## iodine in ruthenium at 850 K
ML-r2SCAN results
free energy of grain boundary segregation: -1.41 eV

## yttrium in copper at 750 K
ML-r2SCAN results
free energy of grain boundary segregation: -1.42 eV

## indium in nickel at 700 K
ML-r2SCAN results
free energy of grain boundary segregation: -0.73 eV

## gallium in silver at 650 K
ML-r2SCAN results
free energy of grain boundary segregation: -0.19 eV

## hafnium in aluminum at 550 K
ML-r2SCAN results
free energy of grain boundary segregation: -0.33 eV

## phosphorus in titanium at 550 K
ML-r2SCAN results
free energy of grain boundary segregation: -0.68 eV

## gold in aluminum at 650 K
ML-r2SCAN results
free energy of grain boundary segregation: -0.44 eV

## manganese in copper at 850 K
ML-r2SCAN results
free energy of grain boundary segregation: -0.23 eV

## lithium in ruthenium at 650 K
ML-r2SCAN results
free energy of grain boundary segregation: -0.50 eV

## mercury in palladium at 850 K
ML-r2SCAN results
free energy of grain boundary segregation: -0.22 eV

## oxygen in copper at 650 K
ML-r2SCAN results
free energy of grain boundary segregation: -0.83 eV

## iodine in silver at 800 K
ML-r2SCAN results
free energy of grain boundary segregation: -0.60 eV

## Pd in Ta at 650 K
ML-r2SCAN results
free energy of grain boundary segregation: -0.53 eV

## carbon in palladium at 800 K
ML-r2SCAN results
free energy of grain boundary segregation: -0.22 eV

## Sr in Pd at 500 K
ML-r2SCAN results
free energy of grain boundary segregation: -1.11 eV

## strontium in silver at 400 K
ML-r2SCAN results
free energy of grain boundary segregation: -0.99 eV